Surrogate-model predictions

Compound	Space group	System	Functional	Result
ZB GaAs	-	complex of Cu on the Ga site and F at an interstitial site	ML-DFT-HSE06	binding energy Eb (EF at midgap, positive means attraction) -0.15 eV
alpha-quartz SiO2	No. 154	complex of Be on the Si site and a native O interstitial	surrogate DFT-HSE06	binding energy Eb ((Be_{Si}–O_{i})^2- from Be_{Si}^2- + O_{i}^0, positive means attraction) 0.65 eV
ZnTe	No. 216	complex of As on the Zn site and Cr at an interstitial site	ML-estimated DFT-HSE06	binding energy Eb ((As_{Zn}–Cr_{i})^1+ from As_{Zn}^1+ + Cr_{i}^0, positive means attraction) 0.51 eV
wurtzite AlN	No. 186	complex of Ga on the Al site and Sn on the Al site	ML-predicted DFT-HSE06	binding energy Eb ((Ga_{Al}–Sn_{Al})^1+ from Ga_{Al}^0 + Sn_{Al}^1+, positive means attraction) 0 eV
wurtzite ZnO	P63mc	Re on Zn's site next to interstitial H	surrogate DFT-HSE06	binding energy Eb (EF at the VBM, positive means attraction) -1.5 eV
baddeleyite (ZrO2)	-	complex of an O vacancy defect and Co at an interstitial site	estimated DFT-HSE06	binding energy Eb ((Vac_{O}–Co_{i})^1+ from Vac_{O}^1+ + Co_{i}^0, positive means attraction) 1.01 eV
rutile GeO2	P42/mnm	C on O's site next to N on O's site	ML-DFT-HSE06	binding energy Eb ((C_{O}–N_{O})^1+ from C_{O}^1+ + N_{O}^0, positive means attraction) 2.55 eV
4H-SiC	No. 186	Ru diffusing interstitially, charge state +4	estimated DFT-HSE06	migration barrier 3.19 eV